crystal; symmetry; method; remark; result
Li2Pd12O25; P1, no. 1; ML-HSE06; -; electronic contribution to the dielectric constant 7.84
scheelite-type CaWO4(112)–W(110) interface; -; ML-r2SCAN+rVV10 with HSE06 band edges; -; barrier height Φ_Bn 1.26 eV
film of Cr3Ga on Ga2AsP(001); -; ML-r2SCAN with HSE06 band edges; this method failed a lab check; barrier height Φ_Bn 1.06 eV
C8H4N2; P2_1/c, no. 14; ML-r2SCAN+rVV10; -; shear modulus of elasticity 5.9 GPa